A fitted model's guesses:

## ZrIr3 in Pm-3m, cubic
ML-r²SCAN results
inverse volume compressibility: 287 GPa

## Hf2Ta2NiIr in P-62m, hexagonal
ML-r²SCAN results
inverse volume compressibility: 194 GPa

## V4ZrB in P4/mcc, tetragonal
ML-r²SCAN results
inverse volume compressibility: 159 GPa

## ZrMnAu2 in F-43m, cubic
ML-r²SCAN results
inverse volume compressibility: 135 GPa

## SrIrSc3 in P4/nmm
ML-r²SCAN results
inverse volume compressibility: 43 GPa

## CsBa3V4O12 in Pm, monoclinic
ML-r2SCAN+U results
inverse volume compressibility: 65 GPa

## LaY5Fe4 in P4/mmm, tetragonal
ML-r²SCAN results
inverse volume compressibility: 49 GPa

## Co6Ge2Si in P-62m, hexagonal
ML-r²SCAN results
inverse volume compressibility: 188 GPa